Approximate values: calculated results with some random noise added.

Density functional theory with approximate PBE0 puts the (3+/+) thermodynamic transition level above the valence band edge for Cl on O's site next to Sr on Zr's site in monoclinic ZrO2 (P21/c) (remark: Cl_O–Sr_Zr(+1) has rearranged away from the named sites; the host may rearrange around Cl_O–Sr_Zr(+1)) at 0.98 eV.
In approximate r2SCAN, the (3+/2+) thermodynamic transition level above the valence band edge associated with C on O's site next to Ga on Zr's site in monoclinic ZrO2 (P21/c) is about 2.49 eV.
For oxygen-site sulfur adjacent to silicon-site zirconium in alpha-quartz silicon dioxide, we find the approximate HSE06 association energy (neutral defects, positive if bound) to be -0.1 eV.
Approximate r2SCAN+rVV10 unrelaxed separation energy per unit area for monolayer MoSe2 on ZrN(100): about 0.68 J m⁻².
Method: approximate r2SCAN; property: GB segregation energy E_seg per defect; structure: Cu Σ11(113) GB + C_i (site 2) + S_Cu (loose site) in a ×4 cell; value: about -0.02 eV.
